Estimated by a model fitted to DFT

crystal	functional	work of separation W_sep [J m⁻²]
hexagonal Na3P(0001)/cubic LiCl(100) stack	ML-predicted r2SCAN+rVV10	0.3